Output of a DFT surrogate.

When SiO₂/HfO₂ (amorphous, oxide dipole layer with Mo/Ra = 75/25) is calculated with ML-DFT-r2SCAN (remark: a learned potential made the glass; this method failed a lab check; the HfO2 is largely crystalline), the ΔVth is -0.674 V.